- amorphous Co70Zr14Y10Fe6: ML-DFT (r2SCAN) (remark: a learned potential made the glass) E_form -0.02 eV per atom
- Mo2S3 in contact with AlGaN2(10-10): ML-r2SCAN with HSE06 band edges (remark: this method failed a lab check) Schottky barrier height for electrons 2.19 eV
- t-ZrO2(001)/cubic NdSe(100) interface: ML-r2SCAN+rVV10 (remark: this method failed a lab check) work of separation W_sep 1.31 J/m2
- hafnium orthosilicate(100) slab (F-43m, No. 216), from the bulk band edges: ML-DFT (r2SCAN) IP 8.21 eV
- Mg2Nb2O7 (magnesium niobium oxide) (C2/m, No. 12): ML-r2SCAN+rVV10 modulus of rigidity 35.3 GPa
- Imma BaAg2(011) on Fm-3m NiSi2(111): ML-r2SCAN+rVV10 (remark: this method failed a lab check) work of separation W_sep 1.54 J/m2
- La3MoO6 (lanthanum molybdenum oxide) (P21/m, No. 11): ML-DFT (r2SCAN) high-frequency dielectric constant ε∞ (r2SCAN) 4.99
- LiIn3GaAg3Ir4 (Cm, No. 8): ML-DFT (r2SCAN) bulk modulus K 141 GPa
- Rb2TiMo3O12 (rubidium titanium molybdenum oxide) (C2, No. 5), at T = 300 K: ML-DFT (r2SCAN) monoisotopic lattice thermal conductivity 0.68 W/(m·K)
- alpha-tantalum metal, Ba in dilute solid solution: ML-DFT (r2SCAN) E_sol relative to the pure solute element 5.01 eV
- non-crystalline (TiO2)0.52(HfO2)0.25(SiO2)0.23: ML-r2SCAN with HSE06's shift (remark: a learned potential made the glass; this method failed a lab check) estimated Tauc gap 4.27 eV
- PdSeS bilayer: ML-r2SCAN+rVV10 (remark: this method failed a lab check) ideal work of separation 0.413 J/m2